Estimated by a model fitted to DFT

We ran ML-r2SCAN+rVV10 on Tm(0001) with a LuMg(111) overlayer and found that its work of interfacial separation is 2.25 J/m2. We ran ML-r2SCAN+rVV10 on Ir(001) on Ta-terminated TaN(10−12) (tungsten carbide type) (remark: this method has passed no lab check, and failed one on pairs that react) and found that its work of separation (WoS) is 6.01 J/m2.